Estimated by a model fitted to DFT

Fe at a Ga site paired with a Cu interstitial in wurtzite GaN was studied in ML-estimated HSE06, where its binding energy for E_F pinned at the conduction band's bottom equals 1.1 eV.
Within estimated HSE06, a nickel atom at an interstitial site beside interstitial fluorine in diamond cubic Si is found to have a binding energy at E_F = the valence band's top of 0.21 eV.
A complex of lanthanum on the hafnium site and a V_Hf vacancy in Hf0.5Zr0.5O2 in hafnia's polar orthorhombic form, with Hf and Zr in alternate (001) planes was studied in ML-HSE06, where its binding energy of the pair in charge state -5 equals -0.16 eV.
The Sn_Si-Be_i complex in α-quartz SiO2 was studied in ML-HSE06, where its binding energy of the pair in charge state -2 equals 1.26 eV.
Cd substituting for C as a nearest neighbour of Si on the C sublattice in diamond was studied in surrogate HSE06, where its binding energy with the Fermi level at the conduction band's bottom equals -1.71 eV.
Within estimated HSE06, Ti at a Ga site beside P on the Ga site in beta-Ga2O3 (C2/m) is found to have a binding energy (Fermi level at the host's own trapped hole's level) of -0.5 eV.
Mn occupying one B site and substitutional F on the N site side by side in bulk hexagonal BN was studied in surrogate HSE06, where its charge-conserving binding energy for F_N(+1) + Mn_B(0) → F_N–Mn_B(+1) equals 3.61 eV.
Within surrogate HSE06, Hf on the In sublattice paired with As occupying one Ga site at nearest-neighbour distance in crystalline InGaZnO4, with Ga and Zn ordered in rows is found to have a binding energy for all-neutral constituents of 0.17 eV.
Within ML-estimated HSE06, a complex of vanadium at an interstitial site and Hf-site Cu in baddeleyite-type HfO2 is found to have a binding energy of the complex (positive means attraction) for Cu_Hf^{-} + vanadium_i^{3+} ⇌ (Cu_Hf–vanadium_i)^{2+} of 2.12 eV.
Within ML-predicted HSE06, a complex of a Lu atom occupying an Y site and a Cl_i interstitial in C-type Y2O3 is found to have a defect-pair binding energy for Lu_Y(0) + Cl_i(0) → Lu_Y–Cl_i(0) of 0.19 eV.
Within estimated HSE06, the Mo_Zr-H_i pair in monoclinic ZrO2 is found to have a binding energy (positive if they attract) (between neutral defects) of 1.18 eV.
Interstitial Li paired with a Na atom at an interstitial site in zinc-blende GaAs was studied in ML-predicted HSE06, where its binding energy evaluated at the valence band's top equals -0.27 eV.
Within ML-estimated HSE06, a complex of Nb in place of one Si atom and P replacing a Si atom in 4H-SiC is found to have a pair binding energy at total charge +2 of -0.41 eV.
Within estimated HSE06, Zr on the Si site next to interstitial Mn in beta-Si3N4 is found to have a binding energy (positive if they attract) (Fermi level at the valence band's top) of 0.41 eV.
Interstitial C as a nearest neighbour of As occupying one Ge site in diamond-cubic Ge (Fd-3m) was studied in surrogate HSE06, where its equilibrium binding energy at mid-gap equals 0.34 eV.
The Ca_Ti substitutional defect and In at a site normally held by Ti side by side in anatase TiO2 was studied in surrogate HSE06, where its association energy for Ca_Ti(0) + In_Ti(-1) → Ca_Ti–In_Ti(-1) equals 0.21 eV.
As on N's site next to Ti on Al's site in wurtzite AlN was studied in estimated HSE06, where its binding energy of the pair in charge state +3 equals -0.63 eV.
Within ML-estimated HSE06, one Cu atom in place of a host Zn atom with a single Co interstitial as its nearest neighbour in wurtzite ZnO is found to have an energy gain upon Cu_Zn(0) + Co_i(+1) + e⁻ → Cu_Zn–Co_i(0) of 1.12 eV.
Within ML-estimated HSE06, O at an interstitial site and the Cu_Al substitutional defect on neighbouring sites in sapphire (Al2O3) is found to have a binding energy (positive if they attract) (Cu_Al(-2) + O_i(-2) → Cu_Al–O_i(-4)) of -0.67 eV.
Substitutional Hf on the Al site next to the Li interstitial in zinc-blende AlAs was studied in ML-predicted HSE06, where its fixed-charge binding energy (q = 0) equals 0.32 eV.
Within estimated HSE06, N substituting for O beside Ag at an Al site in rhombohedral LaAlO3 is found to have a complex binding energy for total charge -1 of 0.85 eV.